hexagonal YOCu (#189) by ML-r²SCAN → bulk modulus K 112 GPa
Li18H20N6O10 (C2) by ML-r2SCAN+rVV10 → m_e* 0.66 mₑ
tetragonal Ti3SiGe2O12 (#107), substitutional F on the O site by ML-HSE (remark: further charges may be stable) → (0/+1) level relative to the valence band maximum 3.21 eV
triclinic C13H10F3NO2 (#2) by ML-r2SCAN+rVV10 → predicted E_gap 3.04 eV
Si(110) with a Pd2As overlayer by ML-r2SCAN with HSE06 band edges (remark: this method failed a lab check) → n-type Schottky barrier height 0.62 eV
trigonal ZnCdTe2 (#156), substitutional In on the Cd site by ML-HSE (remark: further charges may be stable) → (-1/0) level relative to the valence band maximum 1.70 eV
monoclinic SnZrScLa2SiN(0 0 1) slab (#12) by ML-RPBE → ΔE_C (RPBE) 2.98 eV
AlGaN2(0001) with a Ta2Co overlayer by ML-r²SCAN → interface energy E_int 1.03 J m-2
1L GeS on a graphite electrode by ML-r2SCAN+rVV10 with HSE06 band edges (remark: this method failed a lab check) → n-type Schottky barrier height 1.55 eV
1L MoSSe (S side down) on an IrTe2 electrode by ML-r2SCAN+rVV10 → rigid work of separation 0.32 J m-2
rhombohedral ZrZnO3 (#161) by ML-HSE → electronic contribution to the dielectric constant 4.23
trigonal MoNbAgO6 (#163) by ML-r²SCAN → effective hole mass 1.11 mₑ
SrSn2As2(0001) on a Sm2O2S(0001) substrate, coincidence cell 2 by ML-r2SCAN+rVV10 (remark: this method failed a lab check) → ideal work of separation 0.35 J m-2
PbTi(BO3)2 (R-3), (0001) surface by ML-r2SCAN+rVV10 → IP 5.35 eV
rhombohedral Mo2BaK2O8 (#166) by ML-r²SCAN → directionally averaged lattice thermal conductivity κ_l at 300 K for a monoisotopic composition (Peierls–Boltzmann equation, r2SCAN) 0.80 W/(m K)
trigonal SiO2(10-11) slab (#152) by ML-r2SCAN+rVV10 → IP 8.31 eV
Ti2Se(010) on a Na2HgO2(001) substrate by ML-r2SCAN+rVV10 (remark: this method failed a lab check) → ideal work of separation 2.98 J m-2
orthorhombic Ti4Mn4Si4Ni3Ir (#47) by ML-r²SCAN → predicted E_gap 0.00 eV
Cu (Fm-3m), dilute Hf solute by ML-r²SCAN → solution enthalpy referenced to the pure solute element 0.60 eV
stack with a mixed oxide of lanthanum (75%) and lithium (25%) between amorphous SiO2 and amorphous HfO2 by ML-r²SCAN (remark: a learned potential made the glass; this method failed a lab check; the HfO2 is largely crystalline) → ΔV_th -0.745 V
amorphous Zn47Sb27Sn26 oxide by ML-r2SCAN+rVV10 (remark: a learned potential made the glass) → elastic modulus 106 GPa
Au(001)/Ti-terminated CaTiO3(010) (orthorhombic perovskite type) by ML-r2SCAN+rVV10 with HSE06 band edges → n-type Schottky barrier height 0.86 eV
monoclinic CoDy2Si2(3 1 -2) slab (#12) by ML-r²SCAN → electron work function 3.57 eV
LaPdMgTl (P-6m2) by ML-HSE → predicted E_gap 0.00 eV
monoclinic InBe2RbF8 (#12) by ML-r²SCAN → bulk modulus K 28.1 GPa
Co(0001)/V2O5(001) (shcherbinaite type) by ML-r2SCAN+rVV10 with HSE06 band edges → n-type Schottky barrier height 0.46 eV
junction between PbTixGe1−xO3 (x = 0.25) and AgNbO3, (001) orientation, at the in-plane lattice constant of NaNbO3 by an ML model of a dielectric-dependent hybrid + spin-orbit coupling (remark: this method failed a lab check) → CBO (second layer relative to the first layer) -0.62 eV
monoclinic Ba3Na2S4 (#15) by ML-r2SCAN+rVV10 → formation energy from the elements -2.06 eV per atom
amorphous GeTeSeS (atomic ratio Ge:Te:Se:S = 33:12:31:24) by ML-r²SCAN (remark: a learned potential made the glass) → static relative permittivity 9.4
rhombohedral InO (#166), substitutional As on the O site, in the growth that favours it most by ML-r2SCAN+rVV10 with HSE06 band edges (remark: further charges may be stable) → defect formation energy at mid-gap 2.46 eV
crystalline Ni3Ir/Al2O3 interface by ML-r²SCAN (remark: a learned potential made the glass) → unrelaxed work of adhesion 1.37 J m-2
SrS (Fm-3m), interstitial S by ML-r2SCAN with HSE06 band edges (remark: further charges may be stable) → (0/+1) level relative to the valence band maximum 0.39 eV